1. intermetallic MgAgAu2Mo2 (space group R-3m, No. 166): ML-r2SCAN meta-GGA E_coh (SOC) 3.9 eV atom⁻¹
2. H7C17S4O2F13 (space group P4mm): ML-r2SCAN+rVV10 energy separation to the next conduction band 0.1 eV